Estimates, from a fitted model

# ML-estimated linear thermal expansion coefficient [10⁻⁶/K]; ML-estimated enthalpy of formation ΔH_f [eV/atom]; ML-estimated highest phonon frequency [cm^-1]; ML-estimated thermal conductivity [W/(m K)]; ML-estimated Young's modulus [GPa]
Sr2V2CoO8 11.4 -2.68 930 1.91 90
CsAlSn2O6 7.0 -2.33 854 4.07 170
Sc3Ta3NbAlO16 4.9 -3.41 888 2.74 220
Mn8N 14.2 -0.15 598 10.4 230
La2.76Dy0.24Ni2O6.95 13.0 -2.82 636 2.11 160
TiHfGeN (P63/mmc) 8.6 -1.28 553 23.5 250
silver(I) phosphide (Ag3P) (No. 194) 20.4 0.02 255 27.9 69
Li7Ca4P 32.2 -0.28 342 43.5 20
MgNi0.6Co0.4SiO4 10.0 -2.65 967 3.68 200
FeBTe3 12.8 -0.11 691 2.23 54
MnCdO3 8.9 -1.68 659 3.33 170
V2Se9 19.0 -0.39 353 1.61 24
Sc0.8Zr0.2Al3 (Pm-3m) 15.3 -0.48 346 39.7 160
P0.92Rh0.08 8.8 -0.28 537 9.3 140
In6GeS10 12.8 -0.67 381 1.25 56
Sm0.1Gd1.9O3 9.2 -3.78 599 3.55 150
Hf3GeC2 7.4 -1.00 626 28.4 300
Fe0.3Cd0.7O 11.7 -1.38 468 4.61 130
KTa0.34V0.66O3 (No. 221) 12.8 -2.64 878 3.94 100
Ti(WO4)2 -8.1 -2.46 1040 3.70 90
ordered Ba0.875Ca0.125O 15.9 -2.91 326 1.28 100
TiHfSnC (No. 194) 8.7 -0.81 582 27.5 220
KErZr2O6 (Pm-3m) 6.5 -3.57 789 3.31 220
PdPt0.95Bi0.4Sb0.6 (I-4c2) 12.6 -0.39 194 12.2 90